According to ML-r2SCAN, Sc2Mn4Cu25 intermetallic [Fm-3m] has an imaginary part of the dielectric constant due to interband transitions at 0.75 eV of 67.

At the ML-r2SCAN level, CaY2CuAl2In3 [Amm2] shows an imaginary part of the dielectric constant due to interband transitions at 0.75 eV of 38.1.

At the ML-r2SCAN level, HfMgCo4 intermetallic [F-43m] shows an imaginary part of the dielectric constant due to interband transitions at 0.75 eV of 61.

According to ML-r2SCAN, Pd8Ga2Bi intermetallic [C2/m] has an imaginary part of the dielectric constant due to interband transitions at 0.75 eV of 44.7.

At the ML-r2SCAN level, LaZrMoWN4 [P4mm] shows an imaginary part of the dielectric constant due to interband transitions at 0.75 eV of 16.3.

According to ML-r2SCAN, Rh2MnGa intermetallic [Fm-3m] has an imaginary part of the dielectric constant due to interband transitions at 0.75 eV of 28.8.

According to ML-r2SCAN, Mn9Pd10Ge8 (manganese palladium germanide) [Cm] has an imaginary part of the dielectric constant due to interband transitions at 0.75 eV of 41.5.

At the ML-r2SCAN level, Hf4Ga8Si4TeAu3 [Pmmm] shows an imaginary part of the dielectric constant due to interband transitions at 0.75 eV of 52.

According to ML-r2SCAN, Mg3RhAu intermetallic [Pmmn] has an imaginary part of the dielectric constant due to interband transitions at 0.75 eV of 42.5.

According to ML-r2SCAN, MnZnIr2Pt2 [P4/mmm] has an imaginary part of the dielectric constant due to interband transitions at 0.75 eV of 70.

According to ML-r2SCAN, La3NiSn3Ge2 (lanthanum nickel tin germanide) [P-62m] has an imaginary part of the dielectric constant due to interband transitions at 0.75 eV of 40.9.

According to ML-r2SCAN, Pd2PtAl3 intermetallic [P4/mmm] has an imaginary part of the dielectric constant due to interband transitions at 0.75 eV of 10.1.

According to ML-r2SCAN, Mg3Ag6Sn10Pd3 intermetallic [Pmmm] has an imaginary part of the dielectric constant due to interband transitions at 0.75 eV of 75.

According to ML-r2SCAN+rVV10, Ca8Mg3Cd9Bi16 [P63mc] has an imaginary part of the dielectric constant due to interband transitions at 0.75 eV of 8.1.

At the ML-r2SCAN level, Ba3LiIn8Cu9 [Cmmm] shows an imaginary part of the dielectric constant due to interband transitions at 0.75 eV of 46.2.

At the ML-r2SCAN level, CaZr4Rh5 intermetallic [P4/mmm] shows an imaginary part of the dielectric constant due to interband transitions at 0.75 eV of 45.5.

According to ML-r2SCAN, Sr2Mg3Sc12Ta2Pd4 [Immm] has an imaginary part of the dielectric constant due to interband transitions at 0.75 eV of 47.4.

At the ML-r2SCAN level, Ba2Ag2Sn [Immm] shows an imaginary part of the dielectric constant due to interband transitions at 0.75 eV of 23.6.

According to ML-r2SCAN+rVV10, Sr2GaSbP [P21/m] has an imaginary part of the dielectric constant due to interband transitions at 0.75 eV of 3.04.

According to ML-r2SCAN, MgIrSn intermetallic [P-62m] has an imaginary part of the dielectric constant due to interband transitions at 0.75 eV of 45.4.

According to ML-r2SCAN, Ca2Ti4InSnAu2 [R3m] has an imaginary part of the dielectric constant due to interband transitions at 0.75 eV of 29.0.

According to ML-r2SCAN, Ti5Fe4Ru intermetallic [P4/mmm] has an imaginary part of the dielectric constant due to interband transitions at 0.75 eV of 18.8.

According to ML-r2SCAN, Fe5As2Te2 [P4_2/m] has an imaginary part of the dielectric constant due to interband transitions at 0.75 eV of 29.8.

According to ML-r2SCAN, MgVPd2Ge2 [P-3m1] has an imaginary part of the dielectric constant due to interband transitions at 0.75 eV of 28.7.

At the ML-r2SCAN level, MgTi28Zn6Au5 intermetallic [P4_2mc] shows an imaginary part of the dielectric constant due to interband transitions at 0.75 eV of 50.8.

According to ML-r2SCAN, ordered W0.5Mo0.5Pt [P4/mmm] has an imaginary part of the dielectric constant due to interband transitions at 0.75 eV of 54.

At the ML-r2SCAN level, CaScNi4Ge2 [C2/m] shows an imaginary part of the dielectric constant due to interband transitions at 0.75 eV of 27.1.

According to ML-r2SCAN, Hf3Zr2Sb2 (hafnium zirconium antimonide) [C2/m] has an imaginary part of the dielectric constant due to interband transitions at 0.75 eV of 42.3.

At the ML-r2SCAN level, Ag6Zn2Al3 intermetallic [R-3m] shows an imaginary part of the dielectric constant due to interband transitions at 0.75 eV of 69.

According to ML-r2SCAN, IrPd5 intermetallic [Cmmm] has an imaginary part of the dielectric constant due to interband transitions at 0.75 eV of 98.

According to ML-r2SCAN, Cu6MnWSe8 [F-43m] has an imaginary part of the dielectric constant due to interband transitions at 0.75 eV of 1.82.

At the ML-r2SCAN level, Rh2Fe2Zr intermetallic [C2/m] shows an imaginary part of the dielectric constant due to interband transitions at 0.75 eV of 47.9.